Estimated by a model fitted to DFT

## monoclinic HfO2, In_Hf-O_i complex
ML-HSE06 results
remark: shallow levels aren't counted
transition level above valence band (-1/-3): 2.7 eV